Estimated by a model fitted to DFT

According to ML-estimated HSE06, a complex of C substituting for Ga and a native Ga interstitial (C_Ga–Ga_i) in alpha-GaN (remark: shallow levels aren't counted) has a transition level above valence band (+1/0) of 2.88 eV.
At the ML-HSE06 level, Mg on W's site next to N on Se's site in 2H-WSe2 (P63/mmc) (remark: shallow levels aren't counted) shows a transition level above valence band (-2/-3) of 1.19 eV.
At the estimated HSE06 level, S on O's site next to Y on Hf's site in monoclinic HfO2 (P21/c) (remark: shallow levels aren't counted) shows a transition level above valence band (+1/-1) of 2.29 eV.
At the surrogate HSE06 level, interstitial H next to interstitial Mn in diamond cubic Si (Fd-3m) (remark: shallow levels aren't counted) shows a transition level above valence band (+1/0) of 0.67 eV.
According to ML-estimated HSE06, a complex of Ca substituting for Si and a F interstitial defect (Ca_Si–F_i) in α-quartz SiO2 (P3221, no. 154) (remark: shallow levels aren't counted) has a transition level above valence band (-2/-3) of 4.45 eV.
At the ML-estimated HSE06 level, Mo on Al's site next to Mo on Al's site in wurtzite AlN (P63mc) (remark: shallow levels aren't counted) shows a transition level above valence band (+4/+3) of 1.06 eV.
At the ML-predicted HSE06 level, a complex of S substituting for C and vanadium substituting for C in 4H-SiC (remark: shallow levels aren't counted) shows a transition level above valence band (+2/+1) of 1.74 eV.
At the ML-HSE06 level, a complex of In substituting for Ga and Mo substituting for Ga (In_Ga–Mo_Ga) in cubic GaAs (remark: shallow levels aren't counted) shows a transition level above valence band (+1/0) of 0.75 eV.
At the ML-HSE06 level, a complex of Sn substituting for Al and a F interstitial defect (Sn_Al–F_i) in α-Al2O3 (remark: shallow levels aren't counted) shows a transition level above valence band (+1/0) of 1.25 eV.
According to ML-HSE06, Br on O's site next to a vacancy of Sn in rutile SnO2 (P42/mnm) (remark: shallow levels aren't counted) has a transition level above valence band (+1/0) of 1.66 eV.
According to ML-estimated HSE06, a complex of a Ga antisite on the O site and Nb substituting for Ga (Ga_O–Nb_Ga) in monoclinic Ga2O3 (remark: shallow levels aren't counted) has a transition level above valence band (+3/+2) of 2.07 eV.
According to ML-HSE06, a complex of Ti substituting for Zr and a Mn interstitial defect (Ti_Zr–Mn_i) in ordered Hf0.5Zr0.5O2 (Pc, no. 7) (ordered arrangement of the alloy atoms) (remark: shallow levels aren't counted) has a transition level above valence band (-2/-3) of 5.25 eV.
According to ML-estimated HSE06, W on B's site next to a vacancy of N in h-BN (P63/mmc) (remark: shallow levels aren't counted) has a transition level above valence band (-1/-2) of 5.33 eV.